Compound	Space group	Theory	Estimated band gap [eV]
K3Tl3Sn10Pb3F42	Pmmm	ML-HSE06	4.50
Ga₇GeAs₃S₄	R3m	ML-HSE06	1.52
HgZn₃Ni₃₆O₄₀	P1̄	ML-HSE06	3.46
Gd₂CuO₄ (gadolinium cuprate)	I4/mmm	ML-HSE06	2.20
Bi₂ZrO₅	P4₂	ML-HSE06	3.26
CsCa₈Ga₉Ta₂WSi₆O₄₂	C2	ML-HSE06	5.05
Rb₃Sn₂Br₉	P3̄m1	ML-HSE06	0.00
gamma-CaCl₂·4H₂O	-	ML-HSE06	6.84
Mg₂HfSn₂Se₈	P2₁2₁2₁	ML-HSE06	1.45
Tl₂SnAs₂O₆	P3̄m1	ML-HSE06	3.39
Ce₂Ge₃O₉	P1̄	ML-HSE06	2.92
LiB₅O₂N₄	P4̄m2	ML-HSE06	6.17
KLiInBr₃	P2₁/m	ML-HSE06	3.81
RbNaMg2Sb2	P4mm	ML-HSE06	1.55
MgSe2O5	Cmcm	ML-HSE06	4.44
Sr₅ZnIn₄	P4/mmm	ML-HSE06	0.00
AgLiIn2Te4	I-42m	ML-HSE06	1.35
ordered LiI₀.₅Cl₀.₅	R3̄m	ML-HSE06	5.28
Rb₃SiTe₃	C2/m	ML-HSE06	2.55
CoGa2S4	I-4	ML-HSE06	3.13
CuCrTiO₄	C2/m	ML-HSE06	1.99
Ca₄TeSe₂S	P2₁/m	ML-GW (G0W0@r2SCAN)	3.26
NaTa₃Cl₈	R3̄m	ML-HSE06	1.29
AgCuAsO₄	I4̄	ML-HSE06	2.64